ML estimates for possibly hypothetical materials (not simulated directly):

1. Nd2Y4Mg3Mo3O18 (P2_1/c): ML-DFT (r2SCAN) (remark: without LO-TO splitting) ω_max(Γ) 732 1/cm
2. NaRuO3 (R-3): ML-DFT (r2SCAN) (remark: without LO-TO splitting) ω_max(Γ) 669 1/cm
3. Ti2Se9 (C2/c): ML-r2SCAN+rVV10 (remark: without LO-TO splitting) ω_max(Γ) 347 1/cm
4. AlHfO3F (Pc): ML-DFT (r2SCAN) (remark: without LO-TO splitting) ω_max(Γ) 816 1/cm
5. Sr2Mg2GeSi (P4mm): ML-DFT (r2SCAN) (remark: without LO-TO splitting) ω_max(Γ) 283 1/cm
6. LiScTi2O6 (R-3): ML-PBE0 (remark: without LO-TO splitting) ω_max(Γ) 727 1/cm
7. AgCd2InS4 (Cm): ML-DFT (r2SCAN) (remark: without LO-TO splitting) ω_max(Γ) 334 1/cm
8. C5H11NO5S (P-1): ML-r2SCAN+rVV10 (remark: without LO-TO splitting) ω_max(Γ) 3433 1/cm
9. V3Mn2N (P4_132): ML-DFT (r2SCAN) (remark: without LO-TO splitting) ω_max(Γ) 610 1/cm
10. BaMg2V2O8 (P2_1/c): ML-DFT (r2SCAN) (remark: without LO-TO splitting) ω_max(Γ) 949 1/cm
11. Ca2ScTl3O8 (R-3c): ML-DFT (r2SCAN) (remark: without LO-TO splitting) ω_max(Γ) 580 1/cm
12. BiCd2SbO6 (R3): ML-DFT (r2SCAN) (remark: without LO-TO splitting) ω_max(Γ) 649 1/cm
13. AlSn3Ge3OF19 (R-3): ML-DFT (r2SCAN) (remark: without LO-TO splitting) ω_max(Γ) 726 1/cm
14. KTlTcF6 (P-31c): ML-DFT (r2SCAN) (remark: without LO-TO splitting) ω_max(Γ) 567 1/cm
15. ordered HgSe0.75S0.25 (Pmn2_1): ML-r2SCAN+rVV10 (remark: without LO-TO splitting) ω_max(Γ) 253 1/cm
16. C3H4FeO5 (Pc): ML-r2SCAN+U (remark: without LO-TO splitting) ω_max(Γ) 3304 1/cm
17. NaSmTiO4 (P4/nmm): ML-DFT (r2SCAN) (remark: without LO-TO splitting) ω_max(Γ) 881 1/cm
18. Ca4SbAsO (I4mm): ML-DFT (r2SCAN) (remark: without LO-TO splitting) ω_max(Γ) 374 1/cm
19. YBr3 (R-3): ML-r2SCAN+U+rVV10 (remark: without LO-TO splitting) ω_max(Γ) 222 1/cm
20. Ga2Te3 (C2/m): ML-r2SCAN+rVV10 (remark: without LO-TO splitting) ω_max(Γ) 250 1/cm
21. Ba3Sr3Si5Bi4S22 (P-1): ML-r2SCAN+rVV10 (remark: without LO-TO splitting) ω_max(Γ) 580 1/cm
22. Co(IO3)2·4H2O (P21/c): ML-r2SCAN+rVV10 (remark: without LO-TO splitting) ω_max(Γ) 3681 1/cm
23. Ba6HfV6Bi3O27 (Cc): ML-DFT (r2SCAN) (remark: without LO-TO splitting) ω_max(Γ) 928 1/cm
24. La3S4Br (P21/m): ML-DFT (r2SCAN) (remark: without LO-TO splitting) ω_max(Γ) 314 1/cm
25. Th2Se5 (P2_1): ML-r2SCAN+rVV10 (remark: without LO-TO splitting) ω_max(Γ) 216 1/cm
26. CoSN3O4F3 (P2/c): ML-r2SCAN+rVV10 (remark: without LO-TO splitting) ω_max(Γ) 1668 1/cm
27. BiSc2SbO6 (R3): ML-DFT (r2SCAN) (remark: without LO-TO splitting) ω_max(Γ) 659 1/cm
28. silver zinc tin sulfide (P-42m): ML-DFT (r2SCAN) (remark: without LO-TO splitting) ω_max(Γ) 343 1/cm
29. calcium tetrafluoroborate (I4_1/acd): ML-DFT (r2SCAN) (remark: without LO-TO splitting) ω_max(Γ) 1170 1/cm
30. Zn3In2Te6 (P3m1): ML-r2SCAN+rVV10 (remark: without LO-TO splitting) ω_max(Γ) 211 1/cm
31. RbNa2BN2 (Cc): ML-DFT (r2SCAN) (remark: without LO-TO splitting) ω_max(Γ) 1739 1/cm
32. Ra2CuZnO2Te2 (P3m1): ML-DFT (r2SCAN) (remark: without LO-TO splitting) ω_max(Γ) 527 1/cm